All results below come from a machine-learned surrogate that estimates what the named method would give; none is a calculation or measurement. Some random noise has been added.

The bulk-to-interface segregation energy obtained with estimated r²SCAN for an extra Ni atom between lattice sites at the interface of MoN on Si(110) (remark: an idealized interface) is -0.6 eV.
The estimated r²SCAN functional places the dopant segregation energy (positive if the dopant prefers the semiconductor interior to every interface site) for one Na atom in an interstitial position at an interface site in the PdGe (MnP type)/Ge(111) stack (remark: an idealized interface) at -1.5 eV.
If estimated r²SCAN is used for an interstitial N atom at the boundary between SiGe3(001) and a film of amorphous Y0.9Hf0.1O1.55 (remark: an idealized interface; a learned potential made the glass), the resulting dopant segregation energy is -0.99 eV.
Checked the estimated r²SCAN bulk-to-interface segregation energy for an interstitial Ag atom at the interface of SiGe(110) with an overlayer of Sb (remark: an idealized interface) and got -2.6 eV.
Going by estimated r²SCAN, the interfacial segregation energy (energy at the preferred interface site, taking the semiconductor interior as zero) for W at an interstitial site at the junction of amorphous Sc0.9Al0.1O1.5 and Si(001) (remark: an idealized interface; a learned potential made the glass) should be 0.31 eV.
Property: segregation energy; system: substitutional As placed at the Ca (fcc)-on-Si(110) interface (remark: an idealized interface); estimated r²SCAN value: -1.4 eV.
The estimated r²SCAN data give the segregation energy (best interface site versus semiconductor bulk, negative values favour pile-up) for Bi at a site normally held by Si at the Ir2Si/SiGe(110) interface (remark: an idealized interface) as -1.4 eV.
Estimated r²SCAN puts the dopant segregation energy for P at a site normally held by Ge at the RhGe (MnP type)/Ge(001) interface (remark: an idealized interface) at -1.58 eV.
Estimated r²SCAN | the Mo_i defect at the MgIn/Si(001) interface (remark: an idealized interface) | dopant segregation energy (best interface site relative to the semiconductor interior, negative if the interface is preferred) | -1.1 eV
